{"formula": "MnGeF6", "sg": "Fm-3m", "case": "(331) surface, from the bulk band edges", "xc": "ML-r2SCAN+U", "ionization energy [eV]": 8.1}
{"formula": "LaY7SiGe7O28", "sg": "No. 1", "case": "(100)-oriented surface, from the bulk band edges", "xc": "ML-r²SCAN", "ionization energy [eV]": 7.3}
{"formula": "SrCaGe", "sg": "Pnma", "case": "(210) surface, from the bulk band edges", "xc": "ML-r²SCAN", "ionization energy [eV]": 3.2}
{"formula": "Mg3Be10SiP10", "sg": "P4212", "case": "(100) surface, from the bulk band edges", "xc": "ML-r²SCAN", "ionization energy [eV]": 5.0}
{"formula": "K2LaYTe4", "sg": "No. 10", "case": "(20-1)-oriented surface, from the bulk band edges", "xc": "ML-r2SCAN+rVV10", "ionization energy [eV]": 4.5}
{"formula": "KCuCl3", "sg": "No. 72", "case": "(100)-oriented surface, from the bulk band edges", "xc": "ML-HSE", "ionization energy [eV]": 7.4}
{"formula": "Ca2NbO3N", "sg": "No. 63", "case": "(110)-oriented surface, from the bulk band edges", "xc": "ML-HSE", "ionization energy [eV]": 4.7}
{"formula": "Ba3Al10SiO20", "sg": "No. 12", "case": "(100)-oriented surface, from the bulk band edges", "xc": "ML-r²SCAN", "ionization energy [eV]": 5.6}
{"formula": "Tm2CuB4O10", "sg": "No. 14", "case": "(001)-oriented surface, from the bulk band edges", "xc": "ML-HSE", "remark": "4f levels left out", "ionization energy [eV]": 8.1}
{"formula": "SbVO5", "sg": "No. 62", "case": "(100)-oriented surface, from the bulk band edges", "xc": "ML-r²SCAN", "ionization energy [eV]": 9.2}
{"formula": "Fr2FeF6", "sg": "I4/mmm", "case": "(001) surface, from the bulk band edges", "xc": "ML-HSE", "ionization energy [eV]": 7.7}
{"formula": "BaMgBe7Cd7Te16", "sg": "No. 11", "case": "(110)-oriented surface, from the bulk band edges", "xc": "ML-r2SCAN+rVV10", "ionization energy [eV]": 5.3}
{"formula": "TiPdF6", "sg": "R-3", "case": "(0001) surface, from the bulk band edges", "xc": "ML-r²SCAN", "ionization energy [eV]": 8.5}
{"formula": "Mn9Ge3PdO17", "sg": "No. 164", "case": "(01-12)-oriented surface, from the bulk band edges", "xc": "ML-HSE", "ionization energy [eV]": 5.6}
{"formula": "Ba2GeSb2", "sg": "No. 14", "case": "(010)-oriented surface, from the bulk band edges", "xc": "ML-r2SCAN+rVV10", "ionization energy [eV]": 3.1}
{"formula": "BaGa12O19", "sg": "No. 186", "case": "(10-11)-oriented surface, from the bulk band edges", "xc": "ML-r²SCAN", "ionization energy [eV]": 6.4}
{"formula": "Bi4MnSe7", "sg": "No. 8", "case": "(10-1)-oriented surface, from the bulk band edges", "xc": "ML-HSE", "ionization energy [eV]": 5.2}
{"formula": "CsBiTa2O7", "sg": "No. 26", "case": "(210)-oriented surface, from the bulk band edges", "xc": "ML-r²SCAN", "ionization energy [eV]": 7.0}
{"formula": "PuO(OH)", "sg": "No. 11", "case": "(001)-oriented surface, from the bulk band edges", "xc": "ML-HSE", "ionization energy [eV]": 4.2}
{"formula": "NaSr2IrO6", "sg": "No. 14", "case": "(11-3)-oriented surface, from the bulk band edges", "xc": "ML-r2SCAN+U", "ionization energy [eV]": 5.5}
{"formula": "Ca10Zr4Sn3S24", "sg": "No. 1", "case": "(1-10)-oriented surface, from the bulk band edges", "xc": "ML-r2SCAN+rVV10", "ionization energy [eV]": 5.9}
{"formula": "BaNiIrO6", "sg": "P312", "case": "(11-22) surface, from the bulk band edges", "xc": "ML-HSE", "ionization energy [eV]": 6.7}
{"formula": "TlGa6FeCu3O14", "sg": "No. 194", "case": "(10-11)-oriented surface, from the bulk band edges", "xc": "ML-r2SCAN+U", "ionization energy [eV]": 5.4}
{"formula": "RaTiO3", "sg": "No. 20", "case": "(011)-oriented surface, from the bulk band edges", "xc": "ML-HSE", "ionization energy [eV]": 6.0}
{"formula": "AuSbS4", "sg": "P-1", "case": "(01-1) surface, from the bulk band edges", "xc": "ML-r2SCAN+rVV10", "ionization energy [eV]": 5.7}
{"formula": "PbSe", "sg": "No. 63", "case": "(111)-oriented surface, from the bulk band edges", "xc": "ML-r2SCAN+rVV10", "ionization energy [eV]": 5.0}
{"formula": "ordered KTe0.5S1.5", "sg": "No. 12", "case": "(31-2)-oriented surface, from the bulk band edges", "xc": "ML-r²SCAN", "ionization energy [eV]": 5.0}
{"formula": "AgPdGaF6", "sg": "No. 149", "case": "(2-1-14)-oriented surface, from the bulk band edges", "xc": "ML-r²SCAN", "ionization energy [eV]": 7.0}
{"formula": "CaAl4O7", "sg": "C2/c", "case": "(100) surface, from the bulk band edges", "xc": "ML-r²SCAN", "ionization energy [eV]": 6.6}
{"formula": "PtSnS4", "sg": "No. 10", "case": "(110)-oriented surface, from the bulk band edges", "xc": "ML-r2SCAN+rVV10", "ionization energy [eV]": 6.4}
{"formula": "K2LiAlF6", "sg": "No. 166", "case": "(11-20)-oriented surface, from the bulk band edges", "xc": "ML-HSE", "ionization energy [eV]": 10.1}
{"formula": "K2PuSnS4", "sg": "No. 10", "case": "(001)-oriented surface, from the bulk band edges", "xc": "ML-HSE", "ionization energy [eV]": 2.7}